Fe5Co9NiSi5 (Imm2) was studied in ML-DFT (r2SCAN), where its plasma frequency equals 4.87 eV.
Li2ThWN4 (Pc) was studied in ML-DFT (r2SCAN), where its electron effective mass equals 1.49 m_e.
Within ML-r²SCAN with hybrid band edges, amorphous Ga0.9Lu0.1O1.5 on 4H-SiC (remark: a learned potential made the glass; this method failed a lab check) is found to have an electron barrier of -0.89 eV.
Within ML-DD-RSH-CAM, the N vacancy (V_N) in KC3O4N3 (C2/c) (remark: further charges may be stable) is found to have a transition level above valence band (+1/0) of 0.66 eV.
Within ML-DFT (r2SCAN), a Heusler Au2CuAl(111) slab is found to have a work function of 4.72 eV.
Within ML-DFT (r2SCAN), a Ca3Sn5(001) slab (Cmcm) is found to have a surface energy of 0.54 J/m2.
Within ML-DFT (r2SCAN), GaNiPdPt9 (R-3m) is found to have a formation energy of -0.17 eV/atom.
a β-AlGaO3/β-Al0.75In0.5Ga0.75O3 heterostructure, (−201) orientation, at the in-plane lattice constant of β-Al1.5In0.5O3 was studied in an ML model of a dielectric-dependent hybrid+SOC (remark: this method failed a lab check), where its hole barrier from the first layer into the second equals -0.48 eV.
Zr2PdC3 (P4/mmm) was studied in ML-DFT (r2SCAN), where its plasma frequency equals 4.06 eV.
Within ML-r²SCAN+U on a learned potential's paths, Ni vacancy (V_Ni) diffusion in NiRh2O4 (I41md) (ion charge: 2, path: the easiest) is found to have a migration barrier of 0.55 eV.
V5Ni4H2PdPt4 (I4/mmm) was studied in ML-DFT (r2SCAN), where its bulk modulus equals 217 GPa.
LaScO3 (001) with a Ca (111) overlayer was studied in ML-r²SCAN+rVV10 with HSE06 band edges, where its electron barrier equals 1.29 eV.